Predictions of a model fitted to DFT (not calculations)

Compound, Theory, Remark, Estimated Tauc gap [eV]
non-crystalline Ge39Te41Se20, ML-r2SCAN with HSE06's shift, a learned potential made the glass; this method failed a lab check, 0.60
non-crystalline (SiO2)0.443(Ta2O5)0.208(Al2O3)0.134(HfO2)0.215, ML-r2SCAN with HSE06's shift, a learned potential made the glass; this method failed a lab check, 5.11
non-crystalline (SiO2)0.901(Al2O3)0.071(B2O3)0.027, ML-r2SCAN with HSE06's shift, a learned potential made the glass; this method failed a lab check, 7.37
non-crystalline (Ga2O3)0.414(In2O3)0.387(TiO2)0.198, ML-r2SCAN with HSE06's shift, a learned potential made the glass; this method failed a lab check, 3.04